Surrogate-model predictions

{"formula": "ferroelectric orthorhombic HfO2", "case": "Sn-on-Hf substitution next to one Sc atom in place of a host Hf atom", "xc": "estimated HSE06", "remark": "shallow levels aren't counted", "ε(+1/0) measured down from the conduction band edge [eV]": 5.53}